Output of a DFT surrogate for known or invented materials:

Q: What does ML-DFT-r2SCAN give for trigonal BiGeTaO6 (space group P312, No. 149)?
A: The in-plane (ab) hole effective mass is 0.72 m₀.

Task: estimate the ML-r²SCAN+rVV10 result for rhombohedral Al2CaSe2S2 (space group R-3m, No. 166).
Answer: in-plane (ab) hole effective mass 1.46 m₀

Task: estimate the ML-DFT-r2SCAN result for tetragonal IrNiBa3O6 (space group I4, No. 79).
Answer: in-plane (ab) hole effective mass 7.1 m₀

Task: estimate the ML-DFT-r2SCAN result for tetragonal Li2BaTe2 (space group I4/mmm, No. 139).
Answer: in-plane (ab) hole effective mass 0.94 m₀

Task: estimate the ML-DFT-r2SCAN result for tetragonal trizinc diphosphide (space group P42/nmc, No. 137).
Answer: in-plane (ab) hole effective mass 0.50 m₀

Task: estimate the ML-DFT-r2SCAN result for tetragonal anhydrous calcium sulfate (space group I41/a, No. 88).
Answer: in-plane (ab) hole effective mass 4.6 m₀

Q: What does ML-r²SCAN+rVV10 give for KNaHfCl6 (space group P-31c)?
A: The in-plane (ab) hole effective mass is 22.7 m₀.

Q: What does ML-r²SCAN+rVV10 give for tetragonal Cd12Cs4Sb2S17 (space group P42/mnm, No. 136)?
A: The in-plane (ab) hole effective mass is 3.4 m₀.

Q: What does ML-DFT-r2SCAN give for tetragonal LiH2 (space group I4/mmm, No. 139)?
A: The in-plane (ab) hole effective mass is 1.33 m₀.

Q: What does ML-r²SCAN+rVV10 give for Cd3Mn2Te5 (space group I-4m2)?
A: The in-plane (ab) hole effective mass is 1.01 m₀.

Q: What does ML-DFT-r2SCAN give for trigonal ZnSrNH (space group P3m1, No. 156)?
A: The in-plane (ab) hole effective mass is 0.94 m₀.

Task: estimate the ML-r²SCAN+rVV10 result for ZnGaSeS (space group P61).
Answer: in-plane (ab) hole effective mass 1.33 m₀